Estimates for ideal, clean interfaces

F-43m GaSb(110) on Cmcm SnSe(010); ML-r2SCAN+rVV10; work of separation: 0.32 J/m²
Hf(0001)/GeO2(110) (rutile structure) stack; ML-r2SCAN+rVV10 (remark: this method failed a lab check: a work of adhesion's change between two substrates); work of separation: 3.16 J/m²
Fm-3m Cu(111)/C2/m ZnV2O6(10-1); ML-r2SCAN+rVV10 (remark: this method failed a lab check: work of separation); work of separation: 1.14 J/m²
I41/amd WB(001)/Pc Ag2ZnSiS4(010); ML-r2SCAN+rVV10 (remark: this method failed a lab check: work of separation); work of separation: 1.28 J/m²
R-3m As(0001) on Cmcm Ta3N5(001); ML-r2SCAN+rVV10 (remark: this method failed a lab check: work of separation); work of separation: 0.7 J/m²
P63/mmc Pm(0001)/I41/amd TbVO4(100); ML-r2SCAN+rVV10 (remark: this method failed a lab check: work of separation); work of separation: 2.28 J/m²
Fd-3m MgCu2(111) on P6/mmm TaB2(10-11); ML-r2SCAN+rVV10; work of separation: 2.98 J/m²
P-3m1 HfTe2(0001)/Pm-3m YbHg(111); ML-r2SCAN+rVV10; work of separation: 1.17 J/m²